Surrogate-model predictions

Task: estimate the ML-predicted r2SCAN result for Ru in interstitial configuration [0] in Al2O3 (corundum).
Answer: migration barrier 2.13 eV

Q: What does ML-estimated HSE06 give for O at a site normally held by N directly beside Re substituting for B in hexagonal BN (remark: shallow levels aren't counted)?
A: The depth of the 0/-1 level below the CBM is 1.59 eV.

Task: estimate the ML-predicted HSE06 result for a Sb atom occupying a Ge site paired with a Cu atom at an interstitial site in diamond-cubic Ge.
Answer: binding energy of the complex formed via Sb_Ge(+1) + Cu_i(+1) → Sb_Ge–Cu_i(+2) -0.32 eV

Q: What does surrogate HSE06 give for an interstitial Be atom immediately neighbouring one Si atom in place of a host O atom in alpha-quartz SiO2 in P3221 (remark: shallow levels aren't counted)?
A: The position of the 0/-1 level above the VBM is 6.57 eV.